Approximate values from a learned model (not simulated directly):

ML-r²SCAN with HSE06 band edges run on 6H-SiC(0001) contacted by NbIr3 (remark: this method failed a lab check) finished: n-type barrier height = 1.68 eV